crystal & space group & case & functional & remark & result \\
\hline
amorphous SiO₂/HfO₂ with a mixed-oxide dipole layer (50% Ba, 50% Sc, 3.6×10¹⁴ cations/cm²) & - & - & ML-r²SCAN & a learned potential made the glass; this method failed a lab check; the HfO2 is largely crystalline & threshold shift -0.869 V \\
ScRb₅O₄ & Pmmn & Sc-site Mg (Mg_Sc) & ML-r2SCAN with HSE06 band edges & further charges may be stable & transition level above valence band (0/-1) 1.71 eV \\
Ni₄Zn₃AlTe₁₆ & P1̄ & - & ML-r2SCAN+rVV10 & - & predicted band gap 0.00 eV \\
In0.5Ga0.5As/Al0.6875Ga0.3125As0.5Sb0.5 on ZnTe(001) & - & - & ML-HSE06 + SOC & this method failed a lab check & hole barrier from the first layer into the second 0.00 eV \\
LaGa₀.₂₅Sc₀.₇₅O₃/LaAl₀.₅Y₀.₅O₃ heterojunction on a (001) SrHfO₃ substrate & - & - & an ML model of a dielectric-dependent hybrid + SOC & this method failed a lab check & hole barrier from the first layer into the second 0.02 eV \\
LaAgI4 & P4/nbm & (001) surface & ML-r2SCAN+D4 & - & surface energy 0.13 J/m² \\
Pd(111) coating on ε-TaN-structured TaN(112̄0) & - & - & ML-r2SCAN+rVV10 & this method failed a lab check & work of separation 2.60 J/m² \\
Sr4CoIr3O12 & P-1 & - & ML-HSE06 & - & predicted band gap 0.63 eV \\
ZrCoBa₂Se₅ & Cmc2₁ & - & ML-r2SCAN+rVV10 & without LO-TO splitting & highest zone-center phonon 269 cm⁻¹ \\
Zr₂Hf₂N₃ & C2/c & - & ML-r²SCAN & - & phonon-limited resistivity at 300 K 40.7 μΩ cm \\
zirconium titanate & P2/c & Zr-site Ta (Ta_Zr) & ML-r2SCAN with HSE06 band edges & further charges may be stable & transition level above valence band (0/-1) 4.51 eV \\
Nb₂CuAsO₇F(011) & Pc & - & ML-r2SCAN+rVV10 & - & surface energy 0.75 J/m² \\